Compound & Symmetry & Theory & Interband ε2 (5 eV) \\
\hline
La₃Mo₂In₆ & I4/mmm, no. 139 & ML-r2SCAN & 8.01 \\
CaCo₈Pb & Fmmm, no. 69 & ML-r2SCAN & 5.86 \\
CuCd3 & P63/mmc & ML-r2SCAN & 2.49 \\
Zn₄K₅Pt & P4/mmm, no. 123 & ML-r2SCAN & 1.89 \\